Estimates for ideal, clean interfaces

Calculations on Yb(111)/ScB₂(0001) with estimated r2SCAN+rVV10 yield a work of interfacial separation of 3.87 J/m2. Calculations on SrPd₅(0001)/CuNbO₃(021) with estimated r2SCAN+rVV10 (remark: this method failed a lab check: work of separation) yield a work of interfacial separation of 1.46 J/m2. With estimated r2SCAN+rVV10, we obtain for Ru₅Si₃(010)/Ge₂As₂Te₅(0001) (remark: this method failed a lab check: work of separation) a work of interfacial separation of 1.46 J/m2. With estimated r2SCAN+rVV10, we obtain for AlF₃(11-20)/LiF(100) a work of interfacial separation of 0.63 J/m2. With estimated r2SCAN+rVV10, we obtain for Cr₃C(011)/ThN(100) a work of interfacial separation of 3.14 J/m2. With estimated r2SCAN+rVV10, we obtain for Bi₂O₂Se(103)/Bi₂Te₂S(0001) a work of interfacial separation of 0.37 J/m2. With estimated r2SCAN+rVV10, we obtain for Ta₅Ge₃(101)/Zr₃Al₃C₅(0001) a work of interfacial separation of 2.77 J/m2. Calculations on FeB(001)/LiF(100) with estimated r2SCAN+rVV10 (remark: this method failed a lab check: work of separation) yield a work of interfacial separation of 0.62 J/m2.